Estimates, from a fitted model

ML-estimated band gap energy [eV]:
GeTe2F10 | 5.02
ZrH2SO6 | 5.60
Cr(NO3)3 | 3.22
HgCd3Se4 | 0.94
Gd2PbO4 | 3.57
Sr3Ge7Sb2Te3Se11 | 1.16
CaLuAgTe3 | 1.41
Sb7Al9 | 1.04
Ta3TlNiBr11 | 1.14
Na0.7Cu1.3ZnSiS4 | 3.00
Cd0.75Hg0.25Ga2Se4 | 2.17
orthorhombic Cs2Pd3S0.1Se3.9 (Fmmm, No. 69) | 1.35
K2Sr2Mg2Mo5O18 | 3.89
Ce0.8La0.2In3S6 | 1.15
ErMnS3 | 1.26
KTi2BO6 | 3.52